Estimates, from a fitted model

Columns: ML-estimated energy gap [eV]; ML-estimated shear modulus [GPa]; ML-estimated Knoop hardness [HV]
cobalt nickel titanium oxide Co0.29Ni0.71TiO3 = 2.28 78 774
cesium potassium bismuth sulfide Cs4K3Bi9S17 = 1.32 17 97
praseodymium silver oxide PrAgO2 = 3.29 27 412
Sr3Bi1.06Cl0.9506I0.0194O0.05 = 0.61 18 169
MgCu2GeSe4 = 1.61 23 283
manganese molybdenum oxide Mn2MoO6 = 1.46 61 779
potassium lithium vanadium oxide K2Li3V3O10 (space group C2/c) = 3.14 17 288
BN0.97C0.03 = 5.84 250 4759
BaGa2Ge0.95Sn0.05Se6 = 2.32 19 418
rubidium zinc bismuth telluride RbZn4Bi5Te12 = 0.58 15 110
Ag2ZnSiSe4 = 2.36 17 213
europium silver tin selenide EuAg2SnSe4 = 1.53 15 138
cesium potassium tin chloride Cs0.2K0.8SnCl3 = 3.52 8 49.2
CoSi2.7Ti0.3P3 = 1.08 90 1105
Sr3Cu2Br2O4 = 1.47 37 361
Au3Mg5IO9 = 2.48 47 565